Values estimated by a neural network for known or invented materials (not first-principles results).

Formula & Space group & Method & Reflectance (550 nm) [%] \\
\hline
Mo3AlNb2Ti6N4 & Pm & ML-r2SCAN & 55.2 \\